This document contains no calculations or measurements, only machine-learned estimates of what each named method would give. Some random noise has been added.

The surrogate HSE06 data give the neutral-state binding energy for the Co interstitial adjacent to substitutional Si on the O site in rhombohedral LaAlO3 as 3.9 eV.
The predicted neutral binding energy (referenced to the two isolated neutral defects, positive if pairing is favoured) for the nearest-neighbour configuration of vanadium occupying one Ge site and one P atom in place of a host Si atom in SiGe, using surrogate HSE06, is about 1.3 eV.
Checked the surrogate r2SCAN+rVV10 relaxed interfacial work of separation for a layer of Sn(100) on a substrate of B-ended HfB2(0001) (aluminium diboride structure) with O at 0.30 monolayer coverage sandwiched between them (remark: this method has passed no lab check, and failed one on pairs that react) and got 1.8 J/m².
With the surrogate r2SCAN functional, the best-site segregation energy (interface minus semiconductor interior) for a substitutional Zn atom at the boundary between Si(001) and a film of Er5Si3 (remark: an idealized interface) works out to about -1.78 eV.
The surrogate HSE06 prediction for the interstitial detachment energy (cost of moving the added interstitial far from the cluster, all species neutral) of an interstitial Nb atom trapped by a vacant site bordered by four S in substitutional positions in Ge (Fd-3m) is about 2.08 eV.
Surrogate HSE06 neutral-pair binding energy for the nearest-neighbour pair of one S atom in an interstitial position and La at a site normally held by In in In0.5Ga0.5As, with In and Ga in alternate (001) planes (the real alloy is mostly random): about 0.89 eV.
If surrogate HSE06 is used for substitutional Se on the Ge site immediately neighbouring one Na atom in an interstitial position in SiGe, ordered as zinc blende (the real alloy is random), the resulting complex binding energy (sum of the two neutral formation energies minus that of the neutral pair) is 0.4 eV.
Here the neutral-pair binding energy (positive when the pair is more stable than its separate neutral parts) for the defect formed when a vacancy on the Ga sublattice captures interstitial Co in zinc-blende GaSb is given by surrogate HSE06 as 2.7 eV.
Note on an overlayer of Pb(111) on Nb-ended NbB2(0001) (aluminium diboride structure) with 2.7e14 atoms/cm² of C at the buried interface (remark: this method has passed no lab check, and failed one on pairs that react): work of separation after relaxation with surrogate r2SCAN+rVV10 is 2.4 J/m².
Within the surrogate HSE06 approximation, the total association energy (energy released when the vacancy and all dopants come together, all species neutral) for a cluster of one Zn and two Bi substituted next to a vacancy in silicon takes the value about 6.0 eV.
Next is the Mo monovacancy with a single Si atom replacing Mo as its nearest neighbour in monolayer MoS2, where surrogate HSE06 puts the binding energy (neutral pair relative to its separate neutral parts, positive if bound) at 1.2 eV.
The surrogate HSE06 functional places the neutral-pair binding energy (positive when the pair is more stable than its separate neutral parts) for the Zn_Si substitutional defect in the first coordination shell of Sb occupying one Si site in Si at 1.75 eV.
For a film of Os(0001) on ZrO2-ended cubic perovskite-type BaZrO3(001) with 5.7 atoms of Cl per square nanometre at the interface (remark: this method failed a lab check: a work of adhesion's change between two substrates), we find the surrogate r2SCAN+rVV10 relaxed work of separation (cost per unit area of detaching the film, with the impurity on the more favourable face) to be 0.7 J/m².
The value we adopt for the surrogate HSE06 neutral complex binding energy of Au at a site normally held by Cd in the first coordination shell of Zr on the Cd sublattice in CdTe (F-43m) is 1.9 eV.
